Estimates for ideal, clean interfaces

crystal & functional & remark & work of interfacial separation [J/m2] \\
\hline
tetragonal In(110)/monoclinic ZnSiO₃(110) & ML-predicted r²SCAN+rVV10 & this method failed a lab check: work of separation & 0.73 \\
cubic ZrN(100)/cubic C(110) & ML-predicted r²SCAN+rVV10 & this method failed a lab check: work of separation & 3.48 \\
cubic TbMg(111)/monoclinic SrAl₄O₇(100) & ML-predicted r²SCAN+rVV10 & this method failed a lab check: work of separation & 1.8 \\
orthorhombic ScAlO₃(100)/SiO₂(001) (I4̄2d) & ML-predicted r²SCAN+rVV10 & - & 2.57 \\
tetragonal Zr₂Si(101)/cubic Mg₂Sn(111) & ML-predicted r²SCAN+rVV10 & this method failed a lab check: work of separation & 1.83 \\
tetragonal TiAl₃(112)/rhombohedral LaCuO₃(112̄0) & ML-predicted r²SCAN+rVV10 & - & 4.6 \\
tetragonal Zr₂Ni(110)/rhombohedral Sr₂NI(101̄4) & ML-predicted r²SCAN+rVV10 & this method failed a lab check: work of separation & 1.47 \\
Ibam SiSe2(100) on R-3m RbLuO2(0001) & ML-predicted r²SCAN+rVV10 & - & 0.17 \\